lead strontium oxide Pb<sub>4</sub>SrO<sub>5</sub> (I4/m) by ML-r2SCAN meta-GGA -> predicted least direct gap 2.10 eV
Ge(SO<sub>4</sub>)<sub>2</sub> (C2/m) by ML-r²SCAN+rVV10 -> predicted least direct gap 4.50 eV